Estimates for ideal, clean interfaces

Formula, Functional, Remark, Work of separation [J/m²]
R-3m Ba3P2O8(0001) on P63/mmc Al5C3N(0001), ML-predicted r2SCAN+rVV10, -, 0.55
Fm-3m Pb(100) on I-42m Zr3GeO8(001), ML-predicted r2SCAN+rVV10, this method failed a lab check: work of separation, 0.51